C4H8MgN2O8S [P-1] by ML-r2SCAN+rVV10 shifted to the HSE06 gap => refractive index at long wavelengths 1.64
TmMg₂GaGe [I4mm, no. 107] by ML-r²SCAN => interband ε2 (2 eV) 20.8
Au₂HfS₃ [P2/c, no. 13] by ML-r2SCAN+rVV10 => mean phonon frequency 185 cm-1
Fe6Sn7 [R-3m] by ML-r²SCAN => states at the Fermi level 0.434 per eV per atom
Na₂YBiS₄ [P2/m, no. 10] by ML-r2SCAN shifted to the HSE06 gap+SOC => onset of direct absorption at 1 per μm 2.48 eV
I4/mmm CsAuCl3(100) on Pnma PdSi(011) by ML-r2SCAN+rVV10 => shortest distance across 2.10 Å
Ag₂BeGeS₄ [I-42m, no. 121] by ML-r²SCAN => largest shear thickness coupling k2 1.1 %
YScO [Pmmn] by ML-r²SCAN => rms Fermi velocity 3.21 ×10⁵ m/s
Ba₂Pd₅Bi [I4mm, no. 107] by ML-r²SCAN => unscreened plasma energy of free electrons 2.62 eV
Hf3Fe8P [R3m] by ML-r²SCAN => spin polarisation at Fermi level -7 %
ZnCd₂Rh₆O₁₂ [Pmc2₁, no. 26] by ML-r2SCAN+U shifted to the HSE06 gap => refractive index at long wavelengths 2.70
Y₃BO₃N₂ [P-6m2, no. 187] by ML-r²SCAN => refractive index 2.12